## Sr₂Sn (001) contacted by Ag (111)
ML-r2SCAN+rVV10 with HSE06 band edges results
remark: this method failed a lab check
n-type SBH: 0.4 eV

## Gd₆Hf₂Mg₃GeO₁₈ (R3, No. 146)
ML-r2SCAN results
static relative permittivity: 23